Ge$_{21}$H$_{15}$SbO$_{6}$ (R3, no. 146)
functional: ML-r2SCAN meta-GGA
non-SOC r2SCAN band gap: 2.10 eV

BiGaSeO6 (P-31c)
functional: ML-r2SCAN meta-GGA
non-SOC r2SCAN band gap: 2.30 eV

ZnMoSe$_{4}$ (P2/c, no. 13)
functional: ML-r2SCAN meta-GGA
non-SOC r2SCAN band gap: 0.23 eV

Ba$_{16}$ZnH$_{10}$CO$_{9}$ (P2/c, no. 13)
functional: ML-r2SCAN meta-GGA
non-SOC r2SCAN band gap: 1.07 eV

Ca$_{4}$Sb$_{2}$O$_{9}$ (P2$_{1}$/c, no. 14)
functional: ML-r2SCAN meta-GGA
non-SOC r2SCAN band gap: 3.60 eV

K$_{2}$MgBr$_{2}$F$_{2}$ (I4/mmm, no. 139)
functional: ML-r2SCAN meta-GGA
non-SOC r2SCAN band gap: 5.47 eV

barium tetrahydroaluminate (P4/mnc, no. 128)
functional: ML-r2SCAN meta-GGA
non-SOC r2SCAN band gap: 3.70 eV

K2LiTaO4 (I-4)
functional: ML-r2SCAN meta-GGA
non-SOC r2SCAN band gap: 5.06 eV

BaThNiPoGe (F-43m, no. 216)
functional: ML-r2SCAN meta-GGA
non-SOC r2SCAN band gap: 0.37 eV

monoclinic AgCdAsSe3 (Cm, no. 8)
functional: ML-r2SCAN meta-GGA
non-SOC r2SCAN band gap: 1.11 eV

MgNCl (P2$_{1}$/c, no. 14)
functional: ML-r2SCAN meta-GGA
non-SOC r2SCAN band gap: 3.85 eV

Be3ZnCd4Se2S6 (P1)
functional: ML-r2SCAN meta-GGA
non-SOC r2SCAN band gap: 2.45 eV

AgBiF4 (I41md)
functional: ML-r2SCAN meta-GGA
non-SOC r2SCAN band gap: 3.40 eV

CdVSeF$_{5}$ (Pbcm, no. 57)
functional: ML-r2SCAN meta-GGA
non-SOC r2SCAN band gap: 0.91 eV

C16H16N2OS (P-1)
functional: ML-r2SCAN meta-GGA
non-SOC r2SCAN band gap: 2.75 eV

SrHo$_{2}$NiO$_{6}$ (P2$_{1}$/c, no. 14)
functional: ML-r2SCAN meta-GGA
remark: 4f levels left out
non-SOC r2SCAN band gap: 1.59 eV

BaY$_{2}$PtO$_{5}$ (P4/mbm, no. 127)
functional: ML-r2SCAN meta-GGA
non-SOC r2SCAN band gap: 2.81 eV

NaLuTe$_{2}$ (R-3m, no. 166)
functional: ML-r2SCAN meta-GGA
non-SOC r2SCAN band gap: 1.52 eV

O$_{4}$H$_{14}$Al$_{2}$N$_{2}$Se$_{5}$ (C2/c, no. 15)
functional: ML-r2SCAN meta-GGA
non-SOC r2SCAN band gap: 2.74 eV

SrZnF$_{4}$ (P-3m1, no. 164)
functional: ML-r2SCAN meta-GGA
non-SOC r2SCAN band gap: 5.47 eV

Na$_{4}$NbRe$_{3}$WO$_{18}$ (Cm, no. 8)
functional: ML-r2SCAN meta-GGA
non-SOC r2SCAN band gap: 3.93 eV

Ba$_{6}$P$_{3}$Br$_{2}$I (P-3m1, no. 164)
functional: ML-r2SCAN meta-GGA
non-SOC r2SCAN band gap: 1.46 eV

C$_{2}$H$_{8}$Cl$_{6}$CuBCe (P2$_{1}$/c, no. 14)
functional: ML-r2SCAN meta-GGA
non-SOC r2SCAN band gap: 1.13 eV

BaMg$_{8}$ZnTeO$_{13}$ (C2/c, no. 15)
functional: ML-r2SCAN meta-GGA
non-SOC r2SCAN band gap: 3.68 eV

Gd$_{3}$GaO$_{6}$ (R-3, no. 148)
functional: ML-r2SCAN meta-GGA
non-SOC r2SCAN band gap: 4.48 eV

ordered In$_{0.875}$Al$_{0.125}$Sb (F-43m, no. 216)
functional: ML-r2SCAN meta-GGA
non-SOC r2SCAN band gap: 0.35 eV

CuRbI$_{4}$ (I-4, no. 82)
functional: ML-r2SCAN meta-GGA
non-SOC r2SCAN band gap: 0.46 eV

Li$_{3}$Lu$_{7}$O$_{12}$ (P-1, no. 2)
functional: ML-r2SCAN meta-GGA
non-SOC r2SCAN band gap: 4.22 eV

RbRh5Se8 (C2/m)
functional: ML-r2SCAN meta-GGA
non-SOC r2SCAN band gap: 0.24 eV

TlRe$_{3}$S$_{4}$Cl$_{2}$ (P-1, no. 2)
functional: ML-r2SCAN meta-GGA
non-SOC r2SCAN band gap: 2.01 eV

K$_{5}$AgP$_{2}$ (Ccc2, no. 37)
functional: ML-r2SCAN meta-GGA
non-SOC r2SCAN band gap: 1.17 eV

spinel Lu$_{2}$CdSe$_{4}$
functional: ML-r2SCAN meta-GGA
non-SOC r2SCAN band gap: 1.00 eV